Calculated results with some random noise added

Q: What does approximate HSE06 give for the Zr vacancy immediately neighbouring the Ta_Zr substitutional defect in monoclinic ZrO2 (remark: the host may rearrange around Ta_Zr–v_Zr(0); the host may rearrange around v_Zr(-1); v_Zr can rearrange into a lower defect)?
A: The binding energy (positive if they attract) (Ta_Zr(+1) + v_Zr(-1) → Ta_Zr–v_Zr(0)) is 0.63 eV.

Q: What does approximate HSE06 give for a nearest-neighbor pair of a hydrogen atom at an interstitial site and a vacant oxygen site in baddeleyite-type HfO2?
A: The association energy for v_O(0) + H_i(-1) → v_O–H_i(-1) is 1.08 eV.

Q: What does approximate HSE06 give for Hf substituting for Al immediately neighbouring Ge on the Al sublattice in corundum (Al2O3)?
A: The binding energy (positive if they attract) (Ge_Al(-1) + Hf_Al(0) → Ge_Al–Hf_Al(-1)) is 1.45 eV.

Task: estimate the approximate HSE06 result for a nearest-neighbor pair of a V_N vacancy and oxygen on the nitrogen site in w-AlN.
Answer: ε(+1/0) referenced to the valence band edge 3.69 eV

Task: estimate the approximate HSE06 result for the Zn_Ga-V_Ga pair in the -4 charge state in zinc-blende GaP (remark: The guest and the vacancy have formal charges of one sign, so they may repel, and be kept together only by the definition).
Answer: hopping barrier for long-range diffusion (in all three dimensions) 1.64 eV

Task: estimate the approximate HSE06 result for Mg on Ga's site next to S on O's site in beta-Ga2O3 [C2/m] (remark: Mg_Ga–S_O(+5) has rearranged away from the named sites; Mg_Ga–S_O(+5) may not be converged).
Answer: transition level above valence band (+5/+3) 2.08 eV

Q: What does approximate HSE06 give for an interstitial Li atom immediately neighbouring substitutional Al on the Ga site in alpha-GaN?
A: The equilibrium binding energy at the conduction band's bottom is -0.12 eV.

Task: estimate the approximate HSE06 result for Mg on Hf's site next to Y on Hf's site in HfZrO4 [Pc] (an ordered alloy) (remark: Mg_Hf–Y_Hf(-3) can rearrange into a lower defect; Mg_Hf–Y_Hf can rearrange into a lower defect).
Answer: reaction energy gain for Mg_Hf(-2) + Y_Hf(-1) → Mg_Hf–Y_Hf(-3) -0.71 eV

Q: What does approximate HSE06 give for the Cl_C-N_C complex in 4H-SiC?
A: The binding energy (positive if they attract) (Cl_C(-1) + N_C(+1) → Cl_C–N_C(0)) is 0.45 eV.